| Compound | Space group | Case | Functional | Remark | ε(0/-) − Ev [eV] |
|---|---|---|---|---|---|
| trigonal Cu2AlGaO4 | P-3m1, #164 | interstitial H (H_i) | ML-r2SCAN with HSE06 band edges | further charges may be stable | 2.4 |
| BaSiP2 | I-42d | Si on Ba's site | ML-HSE06 hybrid DFT | further charges may be stable | 1.4 |
| orthorhombic CaCdO2 | Cmcm, #63 | Li-on-Cd substitution (LiCd) | ML-r2SCAN with HSE06 band edges | further charges may be stable | 0.7 |
| rhombohedral Ge3Ir2S3 | R-3, #148 | As-on-S substitution (AsS) | ML-r2SCAN with HSE06 band edges | further charges may be stable | 0.0 |
| orthorhombic SrZr2O5 | Pnma, #62 | Nb-on-Zr substitution (NbZr) | ML-HSE06 hybrid DFT | further charges may be stable | 5.0 |
| InNbB2O6 | Pmn21 | O vacancy | ML-r2SCAN with HSE06 band edges | further charges may be stable | 2.6 |
| hexagonal Ca16Zr15GeO48 | P63mc, #186 | C-on-O substitution (CO) | ML-DD-RSH-CAM | further charges may be stable | 4.4 |
| SiSeS | P21/c | B on Si's site | ML-HSE06 hybrid DFT | further charges may be stable | 1.0 |
| BaPdC2 | P41 | Si on C's site | ML-HSE06 hybrid DFT | further charges may be stable | 1.2 |
| orthorhombic SnGeF4 | P212121, #19 | F-site vacancy (VF) | ML-r2SCAN with HSE06 band edges | further charges may be stable | 3.1 |
| tetragonal MgZnTe2 | I-42d, #122 | Fe-on-Mg substitution (FeMg) | ML-r2SCAN+rVV10 with HSE06 band edges | further charges may be stable | 2.2 |
| HfS3 | Cmcm | P on S's site | ML-DD-RSH-CAM | further charges may be stable | 1.3 |
| cubic Ga7InP8 | F-43m, #216 | P-site vacancy (VP) | ML-HSE06 hybrid DFT | further charges may be stable | 1.3 |
| BiSbTe3 | P2/m | Ni on Bi's site | ML-r2SCAN+rVV10 with HSE06 band edges | further charges may be stable | 0.2 |
| Ti2Hg2Se8O21 | Pm | interstitial O | ML-r2SCAN with HSE06 band edges | further charges may be stable | 1.8 |
| CsTe3Mg3 | Pnma | Te vacancy | ML-HSE06 hybrid DFT | further charges may be stable | 2.2 |
| triclinic InAl3O6 | P-1, #2 | Ga-on-In substitution (GaIn) | ML-r2SCAN with HSE06 band edges | further charges may be stable | 5.2 |
| tetragonal Cu2MgGeTe4 | I-42m, #121 | S-on-Te substitution (STe) | ML-r2SCAN+rVV10 with HSE06 band edges | further charges may be stable | 1.1 |
| Sn8Ge7WF48 | Fmmm | F vacancy | ML-DD-RSH-CAM | further charges may be stable | 3.3 |
| Hf7NbSiPO17 | P-1 | P on O's site | ML-r2SCAN with HSE06 band edges | further charges may be stable | 1.2 |
| tetragonal Cs2TeI2Cl4 | I4/mmm, #139 | S-on-Cl substitution (SCl) | ML-r2SCAN+rVV10 with HSE06 band edges | further charges may be stable | 0.9 |
| tetragonal La2EuS4 | I-42d, #122 | La-site vacancy (VLa) | ML-HSE06 hybrid DFT | further charges may be stable | 0.3 |
| Zn2SnSe4 | I-4 | Hf on Zn's site | ML-r2SCAN+rVV10 with HSE06 band edges | further charges may be stable | 1.9 |
| trigonal SrPaUS6 | P-31c, #163 | Pa on the S site (PaS) | ML-r2SCAN with HSE06 band edges | further charges may be stable | 1.9 |
| orthorhombic Ba2MnSb2 | Cmc21, #36 | Co-on-Mn substitution (CoMn) | ML-r2SCAN+rVV10 with HSE06 band edges | further charges may be stable | 0.8 |
| orthorhombic Ba3WO6 | Pcca, #54 | interstitial H (H_i) | ML-DD-RSH-CAM | further charges may be stable | 5.0 |
| hexagonal BiTa7O19 | P-6c2, #188 | Ir-on-Ta substitution (IrTa) | ML-HSE06 hybrid DFT | further charges may be stable | 1.4 |
| La2Ti2SiO9 | C2/m | Mg on La's site | ML-r2SCAN with HSE06 band edges | further charges may be stable | 1.1 |
| orthorhombic PbMgGeS4 | Pnma, #62 | Pb-site vacancy (VPb) | ML-r2SCAN with HSE06 band edges | further charges may be stable | 0.6 |
| monoclinic LiBeN | P21/c, #14 | Ga-on-Be substitution (GaBe) | ML-r2SCAN with HSE06 band edges | further charges may be stable | 3.0 |
| orthorhombic SrCaGe | Pnma, #62 | Li-on-Ca substitution (LiCa) | ML-r2SCAN with HSE06 band edges | further charges may be stable | 0.0 |
| orthorhombic SrCaSn | Pnma, #62 | Sr-site vacancy (VSr) | ML-HSE06 hybrid DFT | further charges may be stable | 0.0 |